Rough figures, taken from calculations and perturbed at random

monoclinic HfO2 in P21/c, Lu on Hf's site next to Y on Hf's site; approximate HSE06; E(0/2−) - E_VBM 1.68 eV